Estimates for ideal, clean interfaces

{"formula": "fcc Pd(111)/bcc Mo(111)", "xc": "estimated r²SCAN+rVV10", "work of separation W_sep [J/m2]": 4.58}
{"formula": "fcc Pd(110)/trigonal ZrTe₂(0001)", "xc": "estimated r²SCAN+rVV10", "work of separation W_sep [J/m2]": 1.64}
{"formula": "cubic V₃Ge(111)/hexagonal BN(0001)", "xc": "estimated r²SCAN+rVV10", "remark": "this method failed a lab check: work of separation", "work of separation W_sep [J/m2]": 0.99}
{"formula": "Fm-3m TmN(100) on Fm-3m ScN(100)", "xc": "estimated r²SCAN+rVV10", "work of separation W_sep [J/m2]": 0.87}
{"formula": "Pnma LaGaO3(100) on P21/c SrNb2O6(010)", "xc": "estimated r²SCAN+rVV10", "work of separation W_sep [J/m2]": 2.08}
{"formula": "orthorhombic Ir₂Si(001)/rhombohedral KYS₂(101̄1)", "xc": "estimated r²SCAN+rVV10", "remark": "this method failed a lab check: work of separation", "work of separation W_sep [J/m2]": 1}
{"formula": "tetragonal TaO₂(100)/rhombohedral CaPtF₆(112̄0)", "xc": "estimated r²SCAN+rVV10", "remark": "this method failed a lab check: work of separation", "work of separation W_sep [J/m2]": 2.39}
{"formula": "pyrochlore Bi₂Ir₂O₇(110)/tetragonal ZrS(001)", "xc": "estimated r²SCAN+rVV10", "work of separation W_sep [J/m2]": 1.9}
{"formula": "TiO₂(100) [P4₂/mnm]/rock-salt TmN(100)", "xc": "estimated r²SCAN+rVV10", "work of separation W_sep [J/m2]": 0.73}
{"formula": "Pm-3m AuZn(110) on I4/mmm La2O2Te(103)", "xc": "estimated r²SCAN+rVV10", "remark": "this method failed a lab check: work of separation", "work of separation W_sep [J/m2]": 1.09}
{"formula": "Pm-3m YAg(111) on P-3m1 CaI2(0001)", "xc": "estimated r²SCAN+rVV10", "remark": "this method failed a lab check: work of separation", "work of separation W_sep [J/m2]": 0.32}
{"formula": "cubic Cu₃TaSe₄(100)/spinel ZnCr₂O₄(100)", "xc": "estimated r²SCAN+rVV10", "work of separation W_sep [J/m2]": 1.25}
{"formula": "β′-NbRu(111)/cubic TaC(100)", "xc": "estimated r²SCAN+rVV10", "work of separation W_sep [J/m2]": 3.41}
{"formula": "Ru(0001)/B-terminated aluminium diboride-structured MgB₂(101̄4) interface", "xc": "estimated r²SCAN+rVV10", "remark": "this method has passed no lab check, and failed one on pairs that react", "work of separation W_sep [J/m2]": 3.71}
{"formula": "CuAu(101)/TiAl-terminated antiperovskite-structured Ti₃AlN(001) interface", "xc": "estimated r²SCAN+rVV10", "remark": "this method has passed no lab check, and failed one on pairs that react", "work of separation W_sep [J/m2]": 2.97}
{"formula": "Al₃Sc(111)/Mo-terminated A15-structured Mo₃Si(001) interface", "xc": "estimated r²SCAN+rVV10", "remark": "this method has passed no lab check, and failed one on pairs that react", "work of separation W_sep [J/m2]": 3.1}